Properties predicted by machine learning for real and hypothetical materials.

Mg₄RbP₃ (space group P4/mmm) | ML-r2SCAN | hole effective mass m_p*: 1.11 m0
EuPaO4 (space group P21) | ML-r2SCAN | hole effective mass m_p*: 3.8 m0
C5H12MgN2O9 (space group P-1) | ML-r2SCAN+rVV10 | hole effective mass m_p*: 11.1 m0
ZnCu₂SiTe₂S₂ (space group C2) | ML-r2SCAN | hole effective mass m_p*: 0.62 m0
PdCa₂F₆ (space group Cmce) | ML-r2SCAN | hole effective mass m_p*: 16.3 m0
BiLi₅O (space group Pnma) | ML-r2SCAN+rVV10 | hole effective mass m_p*: 0.39 m0
RbTl3Au4I3Br9 (space group Amm2) | ML-r2SCAN+rVV10 | hole effective mass m_p*: 1.06 m0
ReRb₂F₇ (space group C2/c) | ML-r2SCAN | hole effective mass m_p*: 47 m0
C7H4ONBr (space group P21) | ML-r2SCAN+rVV10 | hole effective mass m_p*: 5.3 m0
C5H5FeClNO (space group P-1) | ML-r2SCAN+rVV10 | hole effective mass m_p*: 25.3 m0
P₂H₁₀Cl₂N₂Os (space group P4/mnc) | ML-r2SCAN+rVV10 | hole effective mass m_p*: 5.3 m0
Ti₃Y₂O₉ (space group P6₃/m) | ML-r2SCAN | hole effective mass m_p*: 3.5 m0
Li2Pt(SeO4)2 (space group P-1) | ML-r2SCAN | hole effective mass m_p*: 6.3 m0
CrTl₂MnLi₂F₁₀ (space group C2/m) | ML-r2SCAN+U+rVV10 | hole effective mass m_p*: 12.6 m0
SiAs₄S₄ (space group I4̄) | ML-r2SCAN+rVV10 | hole effective mass m_p*: 1.34 m0
Cs2Li3I5 (space group C2/m) | ML-r2SCAN+rVV10 | hole effective mass m_p*: 1.70 m0